Estimated by a model fitted to DFT

Q: What does ML-predicted HSE06 give for one Hf atom in place of a host Zr atom in the first coordination shell of a single In atom replacing Zr in monoclinic ZrO2 (remark: shallow levels aren't counted)?
A: The +1/0 thermodynamic level (from VBM) is 0.41 eV.

Q: What does surrogate HSE06 give for the Cu_Hf-Cu_i complex in monoclinic HfO2 (remark: shallow levels aren't counted)?
A: The 0/-1 level, VBM-referenced is 2.66 eV.